- CuAlS₂ (copper aluminum disulfide) in P4̄m2, tetragonal, neodymium replacing copper, in the growth that favours it most: ML-r²SCAN with HSE06 band edges (remark: further charges may be stable) defect formation enthalpy with the Fermi energy at midgap 3.76 eV
- Bi₃BS₆ in Cmc2₁, orthorhombic, boron vacancy, in the growth that favours it most: ML-r²SCAN with HSE06 band edges (remark: further charges may be stable) defect formation enthalpy with the Fermi energy at midgap 0.80 eV
- amorphous Ge₃₂Te₂₆Se₄₂ (at.%): ML-r²SCAN+rVV10 (remark: a learned potential made the glass) energy of formation from the elements -0.10 eV/atom
- PdSe (palladium(II) selenide) in P4₂/m, tetragonal, (100) facet: ML-r2SCAN ionization potential (IP) 5.59 eV
- ZnTe/Mg₀.₆₂₅Zn₀.₃₇₅Te heterojunction (substrate: InAs₀.₉₃₇₅Sb₀.₀₆₂₅(001)): ML-HSE06 with spin–orbit coupling (remark: this method failed a lab check) valence band offset ΔEv (positive if lower in Zn₀.₃₇₅Mg₀.₆₂₅Te) 0.41 eV
- Al(111) coating on LaPO₄(010): ML-r²SCAN+rVV10 with HSE06 band edges Ec − EF at the interface 2.75 eV
- Al₂ScP₃O₁₂ in P6₃/m, hexagonal: ML-r²SCANh (remark: without LO-TO splitting) highest-frequency Γ mode without LO–TO splitting 1256 cm⁻¹
- Sr4PtZn3 in I-4m2: ML-r2SCAN bulk modulus K 29.4 GPa
- Sn3Mg(CN2)N2 in Pnma: ML-r2SCAN electron effective mass 0.48 m_e
- Gd₂BiO₂(001)/CuBSe₂(110) stack: ML-r²SCAN+rVV10 (remark: this method failed a lab check) work of interfacial separation 1.90 J/m2
- cubic CdS(100)/RbI(100) heterointerface: ML-r²SCAN+rVV10 with HSE06 band edges valence band offset ΔEv (positive if lower in RbI) 0.65 eV
- MgRu2Te5 in I4/mcm: ML-HSE06 predicted Eg 0.00 eV
- BeZnSnGeP₄ in I4̄, tetragonal, (301) facet: ML-r²SCAN+rVV10 ionization potential (IP) 5.48 eV
- amorphous Si₀.₈₄Mg₀.₁₆O₀.₂₆N₁.₀₅: ML-r²SCAN+rVV10 (remark: a learned potential made the glass) energy of formation from the elements -1.44 eV/atom
- C8H3NOS2 in P21/c: ML-r²SCAN+rVV10 electron effective mass 4.6 m_e
- SrGa₂Sb₂ in P2/m, monoclinic, (101) facet: ML-r2SCAN ΔE_H* (r2SCAN) 0.16 eV